Predictions of a model fitted to DFT for materials that may not exist (not first-principles results):

a cubic TaN(100)/rhombohedral Cs2O(0001) stack was studied in ML-r²SCAN+rVV10 with HSE06 band edges (remark: this method failed a lab check), where its n-type Schottky barrier equals 1.67 eV.

Within ML-r²SCAN+rVV10 with HSE06 band edges, a hexagonal TaB2(10-12)/zircon-type GdVO4(100) stack (remark: this method failed a lab check; 4f levels left out) is found to have an n-type Schottky barrier of 0.45 eV.

a hexagonal Ti2InN(0001)/tetragonal CuGaS2(101) stack was studied in ML-r²SCAN+rVV10 with HSE06 band edges (remark: this method failed a lab check), where its n-type Schottky barrier equals 0.98 eV.

Within ML-r²SCAN+rVV10 with HSE06 band edges, P4/mmm MnIr(112) on Pbca ZnSb(001) (remark: this method failed a lab check) is found to have an n-type Schottky barrier of 0.54 eV.

Within ML-r²SCAN+rVV10 with HSE06 band edges, an orthorhombic ScGe2(010)/MoSi2-type OsAl2(001) stack (remark: this method failed a lab check) is found to have an n-type Schottky barrier of 0.39 eV.

Within ML-r²SCAN+rVV10 with HSE06 band edges, Fm-3m YP(100) on R3m InSe(0001) (remark: this method failed a lab check) is found to have an n-type Schottky barrier of -0.21 eV.

a tetragonal TaO2(110)/fluorite ThO2(111) stack was studied in ML-r²SCAN+rVV10 with HSE06 band edges (remark: this method failed a lab check), where its n-type Schottky barrier equals 1.65 eV.

Cmcm ZrSi(001) on R-3c Ga2O3(0001) was studied in ML-r²SCAN+rVV10 with HSE06 band edges (remark: this method failed a lab check), where its n-type Schottky barrier equals 0.67 eV.

Within ML-r²SCAN+rVV10 with HSE06 band edges, a trigonal Ta2C(01-11)/InSe(0001) [P63/mmc] stack (remark: this method failed a lab check) is found to have an n-type Schottky barrier of 0.42 eV.

a tetragonal TiAl(110)/trigonal Si3N4(10-10) stack was studied in ML-r²SCAN+rVV10 with HSE06 band edges (remark: this method failed a lab check), where its n-type Schottky barrier equals 3.65 eV.

Within ML-r²SCAN+rVV10 with HSE06 band edges, a CsCl-type NdCd(100)/monoclinic Cu2GeSe3(010) stack (remark: this method failed a lab check; 4f levels left out) is found to have an n-type Schottky barrier of -0.12 eV.

Within ML-r²SCAN+rVV10 with HSE06 band edges, a monoclinic NbAs2(001)/rhombohedral ScCl3(0001) stack (remark: this method failed a lab check) is found to have an n-type Schottky barrier of 0.74 eV.

a tetragonal VNi3(112)/tetragonal AgLaOS(102) stack was studied in ML-r²SCAN+rVV10 with HSE06 band edges (remark: this method failed a lab check), where its n-type Schottky barrier equals 0.62 eV.

Within ML-r²SCAN+rVV10 with HSE06 band edges, a hexagonal YB2(10-10)/rhombohedral SnSb2Te4(0001) stack (remark: this method failed a lab check) is found to have an n-type Schottky barrier of 0.16 eV.

Within ML-r²SCAN+rVV10 with HSE06 band edges, Im-3m Nb(110) on Pnma LaGaO3(100) (remark: this method failed a lab check) is found to have an n-type Schottky barrier of 1.33 eV.

a cubic ScAl3(111)/cubic GeTe(111) stack was studied in ML-r²SCAN+rVV10 with HSE06 band edges (remark: this method failed a lab check), where its n-type Schottky barrier equals 0.24 eV.